# A fitted model's guesses for real and hypothetical materials (not calculations)

Calculations on La2Si2Sn2Pt5 (C2/m) with ML-DFT-r2SCAN yield an elastic constant (C33) of 187 GPa.
With ML-DFT-r2SCAN, we obtain for orthorhombic MoCr2Zn4N5 (Pmn2_1) an elastic constant (C33) of 287 GPa.
Calculations on tetragonal Mo4TaTi (P4/mmm) with ML-DFT-r2SCAN yield an elastic constant (C33) of 400 GPa.
Calculations on ZrRh5As (P4/mmm) with ML-DFT-r2SCAN yield an elastic constant (C33) of 320 GPa.
Calculations on orthorhombic Fe5Sc6 (Immm) with ML-DFT-r2SCAN yield an elastic constant (C33) of 110 GPa.
With ML-r2SCAN+U and HSE06, we obtain for tetragonal NiZnF4 (I4_1md) an elastic constant (C33) of 228 GPa.
Calculations on monoclinic CrAl2InS6 (C2/c) with ML-DFT-r2SCAN yield an elastic constant (C33) of 140 GPa.
With ML-DFT-r2SCAN, we obtain for orthorhombic GaAg5Cd6 (Cmmm) an elastic constant (C33) of 94 GPa.
With ML-DFT-r2SCAN, we obtain for monoclinic RhInNa8F14 (P2_1/c) an elastic constant (C33) of 78 GPa.
Calculations on trigonal Ga2ZnNi2 (P-3m1) with ML-DFT-r2SCAN yield an elastic constant (C33) of 271 GPa.
Calculations on trigonal WIrSe5 (P-3) with ML-r2SCAN+rVV10 yield an elastic constant (C33) of 68 GPa.
With ML-DFT-r2SCAN, we obtain for tetragonal Au2Pt5Zr (I4/mmm) an elastic constant (C33) of 257 GPa.
With ML-DFT-r2SCAN, we obtain for Sn7Ge3 (P-1) an elastic constant (C33) of 86 GPa.
Calculations on tetragonal ScLaC4P4 (P4/mmm) with ML-DFT-r2SCAN yield an elastic constant (C33) of 212 GPa.
With ML-DFT-r2SCAN, we obtain for WRh4Ru2Pt2 (C2/m) an elastic constant (C33) of 488 GPa.
Calculations on trigonal MgInS3 (P-31m) with ML-r2SCAN+rVV10 yield an elastic constant (C33) of 65 GPa.
With ML-r2SCAN+rVV10, we obtain for La2CuSbS5 (Ima2) an elastic constant (C33) of 98 GPa.
With ML-DFT-r2SCAN, we obtain for Ba3Sn4Sb (I4/mcm) an elastic constant (C33) of 60 GPa.
With ML-DFT-r2SCAN, we obtain for trigonal Al5In7La (P312) an elastic constant (C33) of 79 GPa.
Calculations on tetragonal GaAuZn (I4/mmm) with ML-DFT-r2SCAN yield an elastic constant (C33) of 142 GPa.
Calculations on hexagonal La5Ga2Te3Sn (P-6m2) with ML-DFT-r2SCAN yield an elastic constant (C33) of 82 GPa.
With ML-DFT-r2SCAN, we obtain for tetragonal Mg2Ni2Pt (P4/nmm) an elastic constant (C33) of 166 GPa.
Calculations on tetragonal AlPdZr2 (P4/mmm) with ML-DFT-r2SCAN yield an elastic constant (C33) of 163 GPa.
Calculations on tetragonal GaVIn2 (I4/mmm) with ML-DFT-r2SCAN yield an elastic constant (C33) of 146 GPa.
Calculations on Ca2MgIn3Te4 (P-4m2) with ML-DFT-r2SCAN yield an elastic constant (C33) of 56 GPa.
With ML-DFT-r2SCAN, we obtain for tetragonal Al2ZnHf (P4/mmm) an elastic constant (C33) of 223 GPa.
Calculations on monoclinic Hf3Sc2YAs6 (C2/m) with ML-DFT-r2SCAN yield an elastic constant (C33) of 174 GPa.
With ML-DFT-r2SCAN, we obtain for orthorhombic Ga2ZnV (Cmcm) an elastic constant (C33) of 212 GPa.
With ML-DFT-r2SCAN, we obtain for Zr2Mg4CuRh (Amm2) an elastic constant (C33) of 130 GPa.
Calculations on FrFeMo2O8 (P-3) with ML-r2SCAN+U yield an elastic constant (C33) of 28 GPa.
Calculations on tetragonal In6PtBa (P4/mmm) with ML-DFT-r2SCAN yield an elastic constant (C33) of 96 GPa.
Calculations on hexagonal Sc3Ag2RhHf3 (P-62m) with ML-DFT-r2SCAN yield an elastic constant (C33) of 130 GPa.